According to ML-r2SCAN, a neutral O vacancy in Rb2La4O4Te3 (I4/mmm) (O-rich) has an energy of formation of 7.0 eV. According to ML-r2SCAN, a neutral O vacancy in Li2VHO2 (P-3m1) (O-rich) has an energy of formation of 5.9 eV.